Estimated by a model fitted to DFT

fcc Ir, vacancy-assisted diffusion of substitutional Sc on Ir sites
functional: ML-r2SCAN
migration barrier: 2.56 eV

β-Si3N4 (space group P63/m), C on N's site next to C on Si's site
functional: estimated HSE06
remark: shallow levels aren't counted
trap level E_t − E_v (2+/3+): 0.05 eV